Learned estimates of DFT results:

ML-r2SCAN+rVV10 gives the (10-12) surface of SrGa2 (space group P6/mmm) a γ_surf of 1.03 J m-2.
ML-r2SCAN with HSE06 band edges predicts that the LaRu2/c-BN(110) contact (remark: this method failed a lab check) has a Schottky barrier height for electrons of 2.11 eV.
ML-HSE predicts that C11H12N2O4Se (space group P-1) has an estimated electronic band gap of 3.28 eV.
ML-r2SCAN on a learned potential's paths predicts that Zn_i migration in Ba2ZnUO6 (space group Fm-3m) (ion charge: 2, path: the easiest) has a migration barrier of 0.44 eV.